Neither calculated nor measured, every value below is a machine-learned model's estimate of what the named method would find. Some random noise has been added.

In the case of the interface between Pt(111) and rock salt-type VN(001) containing H at an areal density of 7.6 nm^-2 (remark: this method has passed no lab check, and failed one on pairs that react), the interfacial work of separation from ML-predicted r2SCAN+rVV10 is 1.4 J/m².
Method: ML-predicted HSE06; property: trapping energy (energy released when the neutral cluster binds one more neutral interstitial); structure: a vacancy with two In on neighbouring lattice sites in germanium with interstitial F attached; value: 2.0 eV.
For the pair binding energy of Br on the Si sublattice directly beside Ti substituting for Si in Si (Fd-3m) (remark: all defects neutral), ML-predicted HSE06 yields about 1.8 eV.
Modelling a complex of an extra W atom between lattice sites and substitutional Mg on the Ce site at nearest-neighbour separation in fluorite CeO2 with ML-predicted HSE06, one finds that the binding energy (separated minus paired, all defects neutral) is 4.4 eV.
The ML-predicted r2SCAN+rVV10 functional places the interfacial work of separation (both surfaces relaxed, impurity retained by the one that binds it more strongly) for V(110) on rhombohedral oxyfluoride-type YOF(0001) with N at a dose of 2.0e14 cm^-2 between them (remark: this method failed a lab check: a work of adhesion's change between two substrates) at 0.8 J/m2.
The ML-predicted r2SCAN value of the segregation energy for the O_i defect located at the Ge(001)/Pt3Si (cementite type) boundary (remark: an idealized interface) is -1.35 eV.
At the ML-predicted HSE06 level, the pair stabilization energy (energy saved by combining two neutral defects into a neutral complex) for BAs (F-43m) containing an empty As lattice site and the Mn interstitial as nearest neighbours is 4.1 eV.
ML-predicted r2SCAN | In on the Si sublattice at the buried interface of CrGe (FeSi type)-covered Si(111) (remark: an idealized interface) | segregation energy (best interface site versus semiconductor bulk, negative values favour pile-up) | about -1.51 eV
Applied to the nearest-neighbour pair of a single Bi atom replacing O and interstitial F in MgO (Fm-3m), ML-predicted HSE06 gives the pair binding energy (neutral charge states, negative if unbound) as about 0.9 eV.
The ML-predicted r2SCAN+rVV10 result for the relaxed interfacial work of separation of Pd(001)/Sr-ended orthorhombic perovskite-type SrSnO3(010) with 1.4e15 Cl atoms per square centimetre between film and substrate (remark: this method failed a lab check: a work of adhesion's change between two substrates) is 0.99 J/m².
The short answer is that the ML-predicted HSE06 full dissociation energy (cost of separating the cluster into a vacancy and individual dopants, all neutral) for a vacancy whose nearest neighbours include two Bi and two Mg in germanium is 5.4 eV.
The ML-predicted r2SCAN functional places the dopant segregation energy for Be on the Si sublattice where amorphous Al0.9Mg0.1O1.45 meets SiGe(001) (remark: an idealized interface; a learned potential made the glass) at -1.0 eV.
For reference, the ML-predicted r2SCAN bulk-to-interface segregation energy for an interstitial Ta atom placed at the Ni3Ge-on-Si(110) interface (remark: an idealized interface) is -2.4 eV.
